Learned estimates of DFT results for materials that may not exist (not first-principles results):

ML-r2SCAN+rVV10 run on CsCdAsS3 [P21/c] finished: hole mass = 3 m_e
ML-r2SCAN meta-GGA run on Li₂Cu(CO₃)₂ [P2₁/c] finished: hole mass = 6 m_e
ML-r2SCAN meta-GGA run on Rb₃GdHf₂O₇ [P6₃/mmc] finished: hole mass = 2.7 m_e
ML-r2SCAN, averaged at 300 K, over all directions run on Zn3Cd10Te13 [P63] finished: ⟨m_h*⟩ = 0.8 m_e
ML-r2SCAN+U run on V₃GaO₇ [C2/c] finished: hole mass = 5 m_e
ML-r2SCAN+rVV10, averaged at 300 K run on Ti₄VGaAs₂O₁₆ [Pmma] finished: ⟨m_h*⟩ = 10 m_e
ML-r2SCAN meta-GGA run on Rb₈Na₄TlIn₃F₂₄ [P1̄] finished: hole mass = 21 m_e
ML-r2SCAN meta-GGA run on AgSnPS3 [P21/c] finished: hole mass = 1.1 m_e
ML-r2SCAN+U run on La2TbTiO6 [P-62m] finished: hole mass = 8 m_e
ML-r2SCAN+rVV10 run on B20H10I2N2O2 [P-1] finished: hole mass = 5 m_e
ML-r2SCAN meta-GGA run on K₂Ca₁₁Po₆S₆O₄₂ [P1̄] finished: hole mass = 7 m_e
ML-r2SCAN+rVV10 run on ordered Cs₁.₅K₁.₅InAsP [P1̄] finished: hole mass = 2.7 m_e
ML-r2SCAN meta-GGA run on YIn2(BO3)3 [P-3c1] finished: hole mass = 3.0 m_e
ML-r2SCAN meta-GGA run on Li₈Nb₇Fe₂AuO₂₆ [R3̄m] finished: hole mass = 4 m_e
ML-r2SCAN meta-GGA run on BaCaRhF8 [Imm2] finished: hole mass = 16 m_e
ML-r2SCAN+rVV10 run on C₁₂H₁₄CaN₈ [P2₁/c] finished: hole mass = 8 m_e
ML-r2SCAN+rVV10 run on Cs2Ge(OH)6 [R-3] finished: hole mass = 9 m_e
ML-r2SCAN+rVV10 run on As₈H₁₆Ba₂O₁₄ [P1̄] finished: hole mass = 4 m_e
ML-r2SCAN meta-GGA run on CaZr(PO₄)₂ [I4̄m2] finished: hole mass = 3.0 m_e
ML-r2SCAN meta-GGA run on SrYReN₄ [P2₁/m] finished: hole mass = 3.0 m_e
ML-r2SCAN+rVV10 run on Cs₂TlBr₃ [C2/m] finished: hole mass = 6 m_e
ML-r2SCAN meta-GGA run on Na₄Sn₄(C₂O₄)₃F₆ [P1̄] finished: hole mass = 2.4 m_e
ML-r2SCAN meta-GGA run on NaLaMo₂O₈ [I4̄] finished: hole mass = 4 m_e
ML-r2SCAN meta-GGA run on KPbB₅O₉ [P2₁/c] finished: hole mass = 8 m_e